# Approximate values from a learned model for possibly hypothetical materials (not simulated directly)

With ML-r²SCAN+rVV10 with HSE06 band edges, we obtain for Fm-3m CaF2(110) on Pna21 BiInO3(100) a CBO (CaF₂ relative to BiInO₃) of 2.75 eV.
Calculations on the trigonal CaMg₂Bi₂(101̄1)/orthorhombic Si₂N₂O(100) heterojunction with ML-r²SCAN+rVV10 with HSE06 band edges yield a CBO (CaMg₂Bi₂ relative to Si₂N₂O) of -2.26 eV.
Calculations on the orthorhombic BaCO₃(001)/cubic YNiBi(100) heterojunction with ML-r²SCAN+rVV10 with HSE06 band edges yield a CBO (BaCO₃ relative to YNiBi) of 1.27 eV.
With ML-r²SCAN+rVV10 with HSE06 band edges, we obtain for Fm-3m CaSe(100) on Fdd2 Sr3As4(010), fit 2 a CBO (CaSe relative to Sr₃As₄) of 0.57 eV.
With ML-r²SCAN+rVV10 with HSE06 band edges, we obtain for the triclinic Bi₄O₇(010)/rhombohedral KHoS₂(0001) heterojunction (remark: 4f levels left out) a CBO (Bi₄O₇ relative to KHoS₂) of -1.37 eV.
With ML-r²SCAN+rVV10 with HSE06 band edges, we obtain for the trigonal Ge₂Sb₂Te₅(0001)/cubic CaO(100) heterojunction a CBO (Ge₂Sb₂Te₅ relative to CaO) of -4.04 eV.
With ML-r²SCAN+rVV10 with HSE06 band edges, we obtain for the rhombohedral Al₂O₃(011̄2)/orthorhombic Zn₂SnO₄(100) [spinel (110)] heterojunction a CBO (Al₂O₃ relative to Zn₂SnO₄) of 4.41 eV.
Calculations on the tetragonal Ba₄As₂O(110)/trigonal TiS₂(0001) heterojunction with ML-r²SCAN+rVV10 with HSE06 band edges yield a CBO (Ba₄As₂O relative to TiS₂) of 0.85 eV.
With ML-r²SCAN+rVV10 with HSE06 band edges, we obtain for the rhombohedral ZnSnF₆(011̄2)/monoclinic NiPS₃(001) heterojunction a CBO (ZnSnF₆ relative to NiPS₃) of -1.56 eV.
With ML-r²SCAN+rVV10 with HSE06 band edges, we obtain for the β-SiB₃(010)/cubic GaSb(110) heterojunction a CBO (SiB₃ relative to GaSb) of 0.42 eV.
Calculations on the tetragonal PbTiO₃(210)/rock-salt LiI(100) heterojunction with ML-r²SCAN+rVV10 with HSE06 band edges yield a CBO (PbTiO₃ relative to LiI) of -2.93 eV.
With ML-r²SCAN+rVV10 with HSE06 band edges, we obtain for the cubic InSb(100)/monoclinic YTaO₄(001) heterojunction a CBO (InSb relative to YTaO₄) of -0.93 eV.
Calculations on R-3m NaTmS2(10-14) on R-3c Cr2O3(10-11) with ML-r²SCAN+rVV10 with HSE06 band edges (remark: 4f levels left out) yield a CBO (NaTmS₂ relative to Cr₂O₃) of -0.33 eV.
With ML-r²SCAN+rVV10 with HSE06 band edges, we obtain for the cubic SrN₂O₆(110)/cubic AlAs(100) heterojunction a CBO (SrN₂O₆ relative to AlAs) of -0.75 eV.
With ML-r²SCAN+rVV10 with HSE06 band edges, we obtain for the cubic PbSe(111)/ferroelectric orthorhombic HfO₂(210) heterojunction a CBO (PbSe relative to HfO₂) of -2.53 eV.
Calculations on Fm-3m ZrO2(110) on P63/mmc GdGaO3(11-20), fit 2 with ML-r²SCAN+rVV10 with HSE06 band edges (remark: 4f levels left out) yield a CBO (ZrO₂ relative to GdGaO₃) of 0.44 eV.
Calculations on the monoclinic As₂Te₃(100)/cubic ZnSe(111)A heterojunction, lattice match 2 with ML-r²SCAN+rVV10 with HSE06 band edges yield a CBO (As₂Te₃ relative to ZnSe) of -1.47 eV.
Calculations on the orthorhombic MoO₃(100)/chalcopyrite CaGeN₂(110) heterojunction with ML-r²SCAN+rVV10 with HSE06 band edges yield a CBO (MoO₃ relative to CaGeN₂) of -3.03 eV.
Calculations on Fm-3m HfO2(110) on Pnma LaYO3(100) with ML-r²SCAN+rVV10 with HSE06 band edges yield a CBO (HfO₂ relative to LaYO₃) of -0.79 eV.
Calculations on the orthorhombic LaGaO₃(001)/monoclinic Al₂O₃(100) heterojunction with ML-r²SCAN+rVV10 with HSE06 band edges yield a CBO (LaGaO₃ relative to Al₂O₃) of -1.58 eV.
With ML-r²SCAN+rVV10 with HSE06 band edges, we obtain for the cubic KBr(100)/cubic Si(110) heterojunction, lattice match 2 a CBO (KBr relative to Si) of 1.65 eV.
With ML-r²SCAN+rVV10 with HSE06 band edges, we obtain for the tetragonal Ba₃SiO₅(112)/antifluorite Na₂Te(111) heterojunction, lattice match 3 a CBO (Ba₃SiO₅ relative to Na₂Te) of 2.05 eV.
Calculations on the hexagonal GaN(0001)A/cubic Cu₃TaS₄(100) heterojunction with ML-r²SCAN+rVV10 with HSE06 band edges yield a CBO (GaN relative to Cu₃TaS₄) of -0.08 eV.
With ML-r²SCAN+rVV10 with HSE06 band edges, we obtain for the cubic ZnSe(100)/tetragonal CdZnTe₂(001) [zincblende (100)] heterojunction a CBO (ZnSe relative to CdZnTe₂) of 0.29 eV.
Calculations on the cubic Li₂S(111)/vacancy-ordered double perovskite Cs₂ZrCl₆(111) heterojunction with ML-r²SCAN+rVV10 with HSE06 band edges yield a CBO (Li₂S relative to Cs₂ZrCl₆) of 2.34 eV.
With ML-r²SCAN+rVV10 with HSE06 band edges, we obtain for the enargite Cu₃AsS₄(010)/TiO₂(110) [P4₂/mnm] heterojunction a CBO (Cu₃AsS₄ relative to TiO₂) of 0.00 eV.
With ML-r²SCAN+rVV10 with HSE06 band edges, we obtain for the trigonal Te(101̄0)/tetragonal InPS₄(100) heterojunction a CBO (Te relative to InPS₄) of -0.78 eV.
Calculations on the orthorhombic P(010)/orthorhombic InS(100) heterojunction with ML-r²SCAN+rVV10 with HSE06 band edges yield a CBO (P relative to InS) of 0.61 eV.
With ML-r²SCAN+rVV10 with HSE06 band edges, we obtain for the trigonal Pr₂O₂Se(011̄1)/cubic Ge(111) heterojunction, lattice match 3 (remark: 4f levels left out) a CBO (Pr₂O₂Se relative to Ge) of 0.65 eV.
Calculations on R-3m KYS2(10-11) on R3c LiNbO3(11-20) with ML-r²SCAN+rVV10 with HSE06 band edges yield a CBO (KYS₂ relative to LiNbO₃) of 0.78 eV.
With ML-r²SCAN+rVV10 with HSE06 band edges, we obtain for the sulvanite-type Cu₃TaTe₄(110)/hexagonal BeO(101̄0) heterojunction a CBO (Cu₃TaTe₄ relative to BeO) of -4.09 eV.
Calculations on Cm InGa3N4(010) [wurtzite (11-20)] on P-42m AgIn5Se8(001) with ML-r²SCAN+rVV10 with HSE06 band edges yield a CBO (InGa₃N₄ relative to AgIn₅Se₈) of 1.19 eV.